# Neural-network predictions for possibly hypothetical materials (not simulated directly)

When ZrTiW8C10 in P63/mmc is calculated with ML-r2SCAN, the rms Fermi velocity is 4.4 ×10⁵ m/s.
We ran ML-r2SCAN+rVV10 on In5ClBi2 in Pbam and found that its interband ε2 (2 eV) is 29.
When Ag2CuF8 in C2/m is calculated with ML-r2SCAN+U, the predicted least direct gap slope with log volume is 1.0 eV.
We ran ML-r2SCAN on Pd2HfSn in P4/mmm (remark: probably metallic, and in good metals electrons carry most of the heat) and found that its minimum lattice thermal conductivity is 0.62 W/(m K).
We ran ML-r2SCAN on Ca3Zn7Ag2 in R-3m and found that its Debye temperature is 274 K.
We ran ML-r2SCAN+rVV10 on CaSn2P2 in P-3m1 (at 300 K) and found that its median free path (heat carriers) is 43 nm.
We ran ML-r2SCAN on Ca2Pt4Al3 in Cmce and found that its universal anisotropy index is 0.3.
When Ir3BrO6 in Cmmm is calculated with ML-r2SCAN, the interband ε2 (2 eV) is 2.6.